Calculated results with some random noise added

ferroelectric orthorhombic HfO2, carbon on the oxygen site next to strontium substituting for hafnium / approximate HSE06 (remark: C_O–Sr_Hf(+5) has rearranged away from the named sites; C_O–Sr_Hf(+5) may not be converged; C_O–Sr_Hf(+4) has rearranged away from the named sites; C_O–Sr_Hf(+4) may not be converged) / transition level for +5/+4 relative to the VBM 0.72 eV